Estimates, from a fitted model

The ML-estimated thermal conductivity of Au1 Br1 Mo1 O5 Tl2 is roughly 0.78 W/(m K).
Actually the ML-estimated thermal conductivity of Te$_{0.52}$Se$_{0.48}$ is 1.56 W/(m K).
Actually the ML-estimated thermal conductivity λ of Zr$_3$Pd$_{0.3}$Pt$_{2.7}$P$_4$ is 3.13 W/(m K).
The ML-estimated thermal conductivity of Bi1 Rh3 Te3 lies near 11 W/(m K).
The ML-estimated room-temperature thermal conductivity of Ag3 Al1 S1 Se2 is of order 0.34 W/(m K).
YSiPd | ML-estimated thermal conductivity | 0.093 W/(cm K)
Al0.99Ga0.01F3 displays an ML-estimated room-temperature thermal conductivity of 14 W/(m K).
Bi2 Cd2 Yb1 | ML-estimated total thermal conductivity | 0.0115 W/(cm K)